Neural-network predictions for real and hypothetical materials (not first-principles results).

1. TaB2–AlGaN2(000-1) interface: ML-DFT (r2SCAN) interface energy -0.16 J/m^2
2. Mg4TeSe2S (P-4m2), (001) surface, from the bulk band edges: ML-r2SCAN+rVV10 ionization potential (IP) 7.08 eV
3. Sr2DyNbO6 (P21/c): ML-DFT (r2SCAN) effective hole mass 5.1 m0
4. BaTeO3 (Pna21): ML-r2SCAN+rVV10 (remark: without LO-TO splitting) highest optical phonon frequency at Γ 760 cm^-1
5. monolayer MoSi2N4 on NiTe2: ML-r2SCAN+rVV10 with HSE06 band edges (remark: this method failed a lab check) Schottky barrier to the conduction band 0.95 eV
6. amorphous Co54La28Hf18: ML-DFT (r2SCAN) (remark: a learned potential made the glass) E_form -0.01 eV atom⁻¹
7. Fe2P-type Pd2Si(0001)/Cu(111) interface: ML-r2SCAN+rVV10 (remark: this method failed a lab check) separation work 2.93 J/m^2
8. BaMnBeP2 (No. 164), (01-12) slab: ML-DFT (r2SCAN) surface energy 0.59 J/m^2
9. Sr2CrO5 (I41/a): ML-r2SCAN+U estimated energy band gap 1.59 eV
10. Pt6ZnIn (No. 225), (110) slab: an ML model of the study of adsorption in HSE06 (starting from r2SCAN's structures) hybrid-DFT (HSE06) adsorption energy for *S -1.66 eV
11. LiBe2V2BO9 (No. 82): ML-DFT (r2SCAN) ΔEf -2.63 eV atom⁻¹
12. amorphous silicon-arsenic-tellurium (22 at.% Si, 14 at.% As and 64 at.% Te): ML-r2SCAN+rVV10 (remark: a learned potential made the glass) ρ 4.73 g/cm^3
13. La7YBi8F48 (No. 15): ML-r2SCAN+rVV10 modulus of rigidity 31.7 GPa
14. TlLa4Te3 (No. 8): ML-r2SCAN+rVV10 estimated energy band gap 0.00 eV
15. amorphous germanium-tellurium-selenium (36 at.% Ge, 49 at.% Te and 15 at.% Se): ML-DFT (r2SCAN) (remark: a learned potential made the glass) zero-frequency dielectric constant 22.2
16. P2S7 (No. 14), bromine at the sulfur position (Br_{S}): ML-hybrid DFT (HSE06) (remark: further charges may be stable) (0/+) donor level above the valence band 1.68 eV
17. Ni6PdPt (No. 225): ML-DFT (r2SCAN) ωp 6.30 eV
18. amorphous Y74Si23Ba3 oxide: ML-r2SCAN with HSE06's shift (remark: a learned potential made the glass; this method failed a lab check) estimated Tauc optical gap 5.65 eV
19. C4H6Cl4O8 (No. 2): ML-hybrid DFT (HSE06) estimated energy band gap 4.13 eV
20. Ag(001) on Nb2O5(111) (B-type pentoxide structure): ML-r2SCAN+rVV10 with HSE06 band edges Schottky barrier to the conduction band 0.49 eV
21. ZnSnPbO5 (P21/m), (20-1) surface: ML-DFT (r2SCAN) ionization potential (IP) 7.03 eV
22. a-Ta-Bi-Ti-O (cation ratio Ta:Bi:Ti = 43:35:22): ML-r2SCAN with HSE06's shift (remark: a learned potential made the glass; this method failed a lab check) estimated Tauc optical gap 3.99 eV
23. La3HgCd2Sb12 (No. 5): ML-r2SCAN+rVV10 estimated energy band gap 0.00 eV
24. SrLiFeO4 (No. 44): ML-r2SCAN+U+rVV10 B0 104 GPa